Machine-learning estimates, not calculations

We ran ML-predicted r2SCAN+rVV10 on Fm-3m Pd(110) on P4/mmm MnAl(001) and found that its work of separation W$_{sep}$ is 4.79 J/m^2. We ran ML-predicted r2SCAN+rVV10 on MgB$_2$(10$\bar{1}$1) [P6/mmm] with a Nb$_6$C$_5$(11$\bar{1}$) [C2/m] overlayer and found that its work of separation W$_{sep}$ is 2.72 J/m^2. We ran ML-predicted r2SCAN+rVV10 on P63/mmc Ta3AlC2(0001) on I4/mmm Sm2O2Te(103) (remark: this method failed a lab check: work of separation) and found that its work of separation W$_{sep}$ is 2.22 J/m^2. We ran ML-predicted r2SCAN+rVV10 on W$_2$B(101) [I4/mcm] with an YGe(111) [Cmcm] overlayer and found that its work of separation W$_{sep}$ is 3.26 J/m^2. When InS(100) [Pnnm] with a Pt$_2$Si$_3$(10$\bar{1}$0) [P6$_3$/mmc] overlayer is calculated with ML-predicted r2SCAN+rVV10 (remark: this method failed a lab check: work of separation), the work of separation W$_{sep}$ is 0.89 J/m^2. When TiSi(001) [Pnma] with a Pt$_2$Ge(10$\bar{1}$0) [P$\bar{6}$2m] overlayer is calculated with ML-predicted r2SCAN+rVV10, the work of separation W$_{sep}$ is 3.82 J/m^2. When V$_3$Ge(110) [Pm$\bar{3}$n] with a Ta$_2$Se$_3$(10$\bar{1}$) [P2$_1$/m] overlayer is calculated with ML-predicted r2SCAN+rVV10, the work of separation W$_{sep}$ is 2.45 J/m^2. We ran ML-predicted r2SCAN+rVV10 on Cu$_2$CdSiTe$_4$(103) [I$\bar{4}$2m] with an Ir$_4$Si$_5$(001) [P2$_1$/m] overlayer (remark: this method failed a lab check: work of separation) and found that its work of separation W$_{sep}$ is 1.3 J/m^2. When Gd$_3$NbO$_7$(100) [Cmcm] with a Hf$_5$Si$_3$(10$\bar{1}$0) [P6$_3$/mcm] overlayer is calculated with ML-predicted r2SCAN+rVV10 (remark: this method failed a lab check: work of separation), the work of separation W$_{sep}$ is 2.74 J/m^2. We ran ML-predicted r2SCAN+rVV10 on BaMg$_2$Bi$_2$(0001) [P$\bar{3}$m1] with a CdSe(0001)A [P6$_3$mc] overlayer and found that its work of separation W$_{sep}$ is 0.92 J/m^2. When the interface between Pt$_3$Sn(111) and ZnO(11$\bar{2}$0) (wurtzite type) is calculated with ML-predicted r2SCAN+rVV10 (remark: this method failed a lab check: a work of adhesion's change between two substrates), the work of separation W$_{sep}$ is 1.5 J/m^2. When NaBiO$_3$(0001) [R$\bar{3}$] with a BaMoO$_3$(111) [Pm$\bar{3}$m] overlayer is calculated with ML-predicted r2SCAN+rVV10 (remark: this method failed a lab check: work of separation), the work of separation W$_{sep}$ is 6.33 J/m^2. When Im-3m Fe(111) on P63/mmc Zr(0001) is calculated with ML-predicted r2SCAN+rVV10, the work of separation W$_{sep}$ is 4.5 J/m^2. We ran ML-predicted r2SCAN+rVV10 on NbSe$_2$(0001) [P6$_3$/mmc] with a FeAl$_3$Si$_2$(001) [Pbcn] overlayer and found that its work of separation W$_{sep}$ is 1.48 J/m^2. When Ta$_2$Te$_3$(20$\bar{1}$) [C2/m] with a MoP(10$\bar{1}$0) [P$\bar{6}$m2] overlayer is calculated with ML-predicted r2SCAN+rVV10, the work of separation W$_{sep}$ is 0.46 J/m^2. We ran ML-predicted r2SCAN+rVV10 on LaCuOS(001) [P4/nmm] with a CaF$_2$(110) [Fm$\bar{3}$m] overlayer and found that its work of separation W$_{sep}$ is 0.64 J/m^2. We ran ML-predicted r2SCAN+rVV10 on B$_6$As(01$\bar{1}$2) [R$\bar{3}$m] with an YSi$_2$(10$\bar{1}$1) [P6/mmm] overlayer (remark: this method failed a lab check: work of separation) and found that its work of separation W$_{sep}$ is 2.01 J/m^2. When a Tl2PtCl6(110)/Bi2S3(100) stack is calculated with ML-predicted r2SCAN+rVV10, the work of separation W$_{sep}$ is 0.21 J/m^2. When Ca$_2$ZnN$_2$(001) [I4/mmm] with a CrB$_4$(100) [Pnnm] overlayer is calculated with ML-predicted r2SCAN+rVV10 (remark: this method failed a lab check: work of separation), the work of separation W$_{sep}$ is 2.51 J/m^2. When P4/mmm TiAl(101) on P4/mmm Ca3BN3(110) is calculated with ML-predicted r2SCAN+rVV10 (remark: this method failed a lab check: work of separation), the work of separation W$_{sep}$ is 1.83 J/m^2. When Fm-3m LiI(110) on P-3m1 Ba3MgNb2O9(11-20) is calculated with ML-predicted r2SCAN+rVV10, the work of separation W$_{sep}$ is 0.99 J/m^2. When ThTe(110) [Pm$\bar{3}$m] with a PtAl(110) [P2$_1$3] overlayer is calculated with ML-predicted r2SCAN+rVV10, the work of separation W$_{sep}$ is 2.83 J/m^2. We ran ML-predicted r2SCAN+rVV10 on FeSi(100) [P2$_1$3] with a Pd(100) [Fm$\bar{3}$m] overlayer (remark: this method failed a lab check: work of separation) and found that its work of separation W$_{sep}$ is 4.27 J/m^2. When LaScO$_3$(100) [Pnma] with a MgAl$_2$C$_2$(0001) [P$\bar{3}$m1] overlayer is calculated with ML-predicted r2SCAN+rVV10, the work of separation W$_{sep}$ is 1.39 J/m^2. We ran ML-predicted r2SCAN+rVV10 on Ge(100) [Fd$\bar{3}$m] with an AlAs(100) [F$\bar{4}$3m] overlayer and found that its work of separation W$_{sep}$ is 1.81 J/m^2. We ran ML-predicted r2SCAN+rVV10 on CdBr$_2$(0001) [P6$_3$mc] with a Ti$_2$AlN(0001) [P6$_3$/mmc] overlayer (remark: this method failed a lab check: work of separation) and found that its work of separation W$_{sep}$ is 1.56 J/m^2. We ran ML-predicted r2SCAN+rVV10 on CoAsS(010) [Pca2$_1$] with a SrPd$_2$(100) [Fd$\bar{3}$m] overlayer (remark: this method failed a lab check: work of separation) and found that its work of separation W$_{sep}$ is 1.83 J/m^2. When BaTiF$_6$(01$\bar{1}$2) [R$\bar{3}$m] with a Gd$_2$BiO$_2$(101) [I4/mmm] overlayer is calculated with ML-predicted r2SCAN+rVV10 (remark: this method failed a lab check: work of separation), the work of separation W$_{sep}$ is 1.27 J/m^2. When TiN(100) [Fm$\bar{3}$m] with a V$_3$B$_4$(001) [Immm] overlayer is calculated with ML-predicted r2SCAN+rVV10, the work of separation W$_{sep}$ is 5.89 J/m^2. When CuAl(11$\bar{2}$) [C2/m] with a Ti$_3$Se$_4$(10$\bar{1}$0) [P6$_3$/m] overlayer is calculated with ML-predicted r2SCAN+rVV10, the work of separation W$_{sep}$ is 1.46 J/m^2. We ran ML-predicted r2SCAN+rVV10 on ScNbO$_4$(110) [P2/c] with a V(110) [Im$\bar{3}$m] overlayer (remark: this method failed a lab check: work of separation) and found that its work of separation W$_{sep}$ is 2.59 J/m^2. We ran ML-predicted r2SCAN+rVV10 on the interface between NiAl(110) and Ga$_2$O$_3$(010) (β-gallia structure) (remark: this method failed a lab check: a work of adhesion's change between two substrates) and found that its work of separation W$_{sep}$ is 2.78 J/m^2.